K5Sc3Fe2F20 in P21/m was studied in ML-r2SCAN, where its constant-volume specific heat capacity at 298 K equals 0.794 J/g·K.
Within ML-r2SCAN, orthorhombic SrEr2O4 in Pnma is found to have a constant-volume specific heat capacity at 298 K of 0.302 J/g·K.
Within ML-r2SCAN, tetragonal BaScSi in P4/nmm is found to have a constant-volume specific heat capacity at 298 K of 0.336 J/g·K.
Within ML-r2SCAN+rVV10, rhombohedral PaHS2 in R3m is found to have a constant-volume specific heat capacity at 298 K of 0.257 J/g·K.
AcOI in C2/m was studied in ML-r2SCAN+rVV10, where its constant-volume specific heat capacity at 298 K equals 0.189 J/g·K.
Ba3Ta4O12 in Im-3m was studied in ML-r2SCAN, where its constant-volume specific heat capacity at 298 K equals 0.286 J/g·K.
triclinic Sb7WN7O9F44 in P1 was studied in ML-r2SCAN+rVV10, where its constant-volume specific heat capacity at 298 K equals 0.600 J/g·K.
double perovskite Sr2LuNbO6 was studied in ML-r2SCAN, where its constant-volume specific heat capacity at 298 K equals 0.378 J/g·K.
trigonal Na3I2Br in P-3m1 was studied in ML-r2SCAN+rVV10, where its constant-volume specific heat capacity at 298 K equals 0.357 J/g·K.
Zr3Ni4Bi2Sb2 in I-42m was studied in ML-r2SCAN, where its constant-volume specific heat capacity at 298 K equals 0.221 J/g·K.
trigonal AlMo2(BO3)3 in P-3 was studied in ML-r2SCAN+U, where its constant-volume specific heat capacity at 298 K equals 0.565 J/g·K.
Within ML-r2SCAN, AgGaTeS in Cc is found to have a constant-volume specific heat capacity at 298 K of 0.278 J/g·K.